Machine-learning estimates, not calculations

NiGe(001)/YGa2(10-11); ML-predicted r2SCAN+rVV10; interfacial work of separation: 2.24 J m-2
Ta(100)/Si(110); ML-predicted r2SCAN+rVV10 (remark: this method failed a lab check: work of separation); interfacial work of separation: 4.36 J m-2
MnPt(110)/fcc Co(110); ML-predicted r2SCAN+rVV10; interfacial work of separation: 3.99 J m-2
Cmcm BaZnOS(011) on P63mc CdBr2(0001) [4H polytype]; ML-predicted r2SCAN+rVV10; interfacial work of separation: 0.33 J m-2
Ca(001) coating on Al-terminated 211 MAX-type Nb2AlC(0001); ML-predicted r2SCAN+rVV10 (remark: this method has passed no lab check, and failed one on pairs that react); interfacial work of separation: 1.77 J m-2
Sr(0001)/PdGe(011); ML-predicted r2SCAN+rVV10; interfacial work of separation: 2.17 J m-2
TaGe2(10-10)/KLuS2(10-14); ML-predicted r2SCAN+rVV10 (remark: this method failed a lab check: work of separation); interfacial work of separation: 0.95 J m-2
Ba2SnO4(001)/hexagonal BN(0001); ML-predicted r2SCAN+rVV10; interfacial work of separation: 0.4 J m-2